Compound  Space group  Case  Method  Remark  Result
LiPuTeO6  P-62c  -  ML-r2SCAN  -  hole eff. mass 9.1 m_e
cubic AuCaSrSb  #216  -  ML-r2SCAN+rVV10  -  predicted E_gap 0.54 eV
hexagonal ordered ScMg0.2Zn0.8(10-11) slab  #187  -  ML-r2SCAN  -  surface energy σ 1.44 J/m²
cubic ordered GeSe0.75S0.25  #215  neutral selenium monovacancy, Se-rich  ML-r2SCAN  -  E_f 2.12 eV
tetragonal GeNbSe(103) slab  #129  -  ML-RPBE  -  DFT-RPBE adsorption energy E_ads of O -0.57 eV
tetragonal AlGaMgS4  #82  -  ML-r2SCAN+rVV10  -  modulus of elasticity in shear 23.8 GPa
monoclinic Ta2Hf(610) slab  #11  -  ML-r2SCAN+rVV10  -  surface energy σ 2.58 J/m²
amorphous As28Ge26S32Se14  -  -  an ML model of a learned potential  -  density ρ 3.70 g/cc
cubic GeWO4  #198  oxygen monovacancy, growth conditions most conducive to defect formation  ML-r2SCAN with HSE06 band edges  further charges may be stable  E_form (EF at midgap) 1.94 eV
PdIn/GaAs(110)  -  -  ML-r2SCAN  -  interfacial energy σ 0.87 J/m²
Na8Cd7Cu8HgS16  P-1  Sr on Na's site  ML-r2SCAN with HSE06 band edges  further charges may be stable  acceptor level (0/-) above Ev 1.75 eV
monoclinic Mn2Sr2TeO8(31-1) slab  #12  from the bulk band edges  ML-HSE06  -  ionisation energy 6.44 eV
KZn4ScO6  C2/c  -  ML-r2SCAN  -  modulus of elasticity in shear 44.8 GPa
tetragonal ordered In0.5Ga0.5Se  #140  neutral selenium monovacancy, Se-rich  ML-r2SCAN+rVV10  -  E_f 2.49 eV
Ca6Nb7O21  R-3  (21-31) surface  ML-r2SCAN+rVV10  -  surface energy σ 1.48 J/m²
a-SiO2/a-HfO2 interface with InO_x interlayer (In dose 3.6×10¹⁴ cm⁻²)  -  -  ML-r2SCAN  a learned potential made the glass; this method failed a lab check; the HfO2 is largely crystalline  Vth shift -0.168 V
MoP on Si(001)  -  -  ML-r2SCAN  -  interfacial energy σ 1.47 J/m²
cubic SrSe(100) covered by cubic Th3P4(110), lattice match 2  -  -  ML-r2SCAN+rVV10 with HSE06 band edges  -  valence band offset ΔEv (positive if lower in SrSe) 1.09 eV
Nb3Ga/CdSe(10-10)  -  -  ML-r2SCAN  -  interfacial energy σ 0.37 J/m²
monoclinic ScHgLaTe4(100) slab  #10  -  ML-r2SCAN  -  ionisation energy 5.43 eV
fluorite CaF2(111)/cuprite Cu2O(111) junction  -  -  ML-r2SCAN+rVV10  this method failed a lab check  work of separation W_sep 0.76 J/m²
a-Ge13Si14Te21Se52 (at.%)  -  -  ML-HSE06  a learned potential made the glass  predicted band gap Eg excluding band-tail states 2.01 eV
hexagonal Ga4BaO7(21-31) slab  #174  from the bulk band edges  ML-r2SCAN+U  -  ionisation energy 7.04 eV
orthorhombic BaH2  -  -  ML-HSE06  -  ε∞ 3.89
tetragonal Zn3BaO4  #131  -  ML-HSE06  -  predicted E_gap 2.65 eV
orthorhombic NiHfP2  #62  -  ML-r2SCAN, quasi-harmonic to first order  -  r2SCAN-calculated average linear thermal expansivity at T = 300 K 9.5 10⁻⁶/K
orthorhombic Rb6Sr5  #71  -  ML-r2SCAN  -  predicted E_gap 0.00 eV
a-SiO2–K2O–B2O3–Na2O (76.5 mol% SiO2, 9.9 mol% K2O, 7.4 mol% B2O3, 6.2 mol% Na2O)  -  -  ML-r2SCAN  a learned potential made the glass  static k value 5.10
interface of GaAs with Si1−xGex (x = 0.625), (110) orientation, at the in-plane lattice constant of GaAs  -  -  ML-HSE06+SOC  this method failed a lab check  conduction band offset ΔEc (positive if lower in GaAs) -0.07 eV
triclinic Be3MgLu8O16(102) slab  #2  from the bulk band edges  ML-r2SCAN  -  ionisation energy 5.90 eV
amorphous Ag41Mg31Zn16Sr12 oxide  -  -  ML-r2SCAN  a learned potential made the glass  static k value 13.2
crystalline TaTiN2 on an a-HfO2 substrate  -  -  ML-r2SCAN  a learned potential made the glass; this method failed a lab check  WF_eff 3.72 eV